Machine-learning estimates, not calculations

CaCO3 (0001) on top of Ca3VN3 (010) was studied in ML-r²SCAN+rVV10, where its work of separation equals 0.73 J/m².

B6As (0001) on top of cubic HfO2 (111) was studied in ML-r²SCAN+rVV10, where its work of separation equals 2.23 J/m².

Within ML-r²SCAN+rVV10, V2GaC (0001) on top of CuInO2 (01-12) (remark: this method failed a lab check: work of separation) is found to have a work of separation of 2.91 J/m².

YGe (010) on top of Ti2AlN (10-10) was studied in ML-r²SCAN+rVV10, where its work of separation equals 1.58 J/m².

Within ML-r²SCAN+rVV10, MgO2H2 (0001) on top of As2Te3 (100) is found to have a work of separation of 0.19 J/m².

Ru5Si3 (110) on top of Si (110) was studied in ML-r²SCAN+rVV10 (remark: this method failed a lab check: work of separation), where its work of separation equals 4.11 J/m².

Within ML-r²SCAN+rVV10, AuZn (110) on top of LaS (100) is found to have a work of separation of 1.59 J/m².

P4/mmm Sr2Nb5O9(001) on R-3m Sr2NI(0001) was studied in ML-r²SCAN+rVV10 (remark: this method failed a lab check: work of separation), where its work of separation equals 0.52 J/m².

Within ML-r²SCAN+rVV10, Fm-3m Co2MnSn(111) on Fd-3m ZnAl2S4(110) (remark: this method failed a lab check: work of separation) is found to have a work of separation of 1.91 J/m².

Ag (001) on MoSi2 (110) was studied in ML-r²SCAN+rVV10 (remark: this method has passed no lab check, and failed one on pairs that react), where its work of separation equals 2.23 J/m².

Os (10-10) on top of Ta (110) was studied in ML-r²SCAN+rVV10, where its work of separation equals 6.6 J/m².

TiAl (101) on top of MoSi2 (101) was studied in ML-r²SCAN+rVV10, where its work of separation equals 3.4 J/m².

Ti3InN (111) on top of Mg4Ta2O9 (0001) was studied in ML-r²SCAN+rVV10 (remark: this method failed a lab check: work of separation), where its work of separation equals 1.24 J/m².

Within ML-r²SCAN+rVV10, Ce (001) on La2SiO5 (−101) (remark: this method failed a lab check: a work of adhesion's change between two substrates) is found to have a work of separation of 1.19 J/m².

Within ML-r²SCAN+rVV10, LaZn5 (0001) on top of SnSe (100) (Pnma) (remark: this method failed a lab check: work of separation) is found to have a work of separation of 1.01 J/m².

Zr5Si3 (10-10) on top of LaRu2 (100) was studied in ML-r²SCAN+rVV10, where its work of separation equals 3.51 J/m².

Within ML-r²SCAN+rVV10, Cr5B3 (001) on top of Pd3Te2 (010) is found to have a work of separation of 3.94 J/m².

Ti3AlC (100) on top of NbSi2 (0001) was studied in ML-r²SCAN+rVV10, where its work of separation equals 4.06 J/m².

VRh3 (111) on top of CuAu (110) was studied in ML-r²SCAN+rVV10, where its work of separation equals 3.6 J/m².

Within ML-r²SCAN+rVV10, P6/mmm AlB2(10-12) on I4/mcm Zr2Si(211) is found to have a work of separation of 3.64 J/m².

Cmcm YSi(001) on Pm-3m NdZn(110) was studied in ML-r²SCAN+rVV10, where its work of separation equals 1.91 J/m².

Within ML-r²SCAN+rVV10, Pnma NiSi(001) on I41/a BaAu2O4(100) (remark: this method failed a lab check: work of separation) is found to have a work of separation of 3.55 J/m².

Within ML-r²SCAN+rVV10, TiB2 (0001) on top of CuAl2 (101) is found to have a work of separation of 4.05 J/m².

C2/m CoGe(001) on Pm-3m AuZn(100) was studied in ML-r²SCAN+rVV10, where its work of separation equals 3.12 J/m².

Within ML-r²SCAN+rVV10, NbAu2 (10-11) on top of ErAuSn (110) (remark: this method failed a lab check: work of separation) is found to have a work of separation of 2.8 J/m².

Ba2SnO4 (001) on top of AlP (110) was studied in ML-r²SCAN+rVV10, where its work of separation equals 0.8 J/m².

Sb2Te (0001) on top of Nb3Au (100) was studied in ML-r²SCAN+rVV10, where its work of separation equals 2.28 J/m².

ZnSnP2 (100) on top of Ba2SnO4 (001) was studied in ML-r²SCAN+rVV10, where its work of separation equals 0.68 J/m².

R3m MoS2(0001) on Pnma LaFeO3(100) was studied in ML-r²SCAN+rVV10, where its work of separation equals 0.42 J/m².

Ca (110) on top of tetragonal BaTiO3 (110) was studied in ML-r²SCAN+rVV10 (remark: this method failed a lab check: work of separation), where its work of separation equals 1.97 J/m².

Within ML-r²SCAN+rVV10, V (110) on Bi2O3 (010) (remark: this method failed a lab check: a work of adhesion's change between two substrates) is found to have a work of separation of 2.23 J/m².

Pm-3m FeRh(110) on Pnma TlAgTe(001) was studied in ML-r²SCAN+rVV10 (remark: this method failed a lab check: work of separation), where its work of separation equals 1.63 J/m².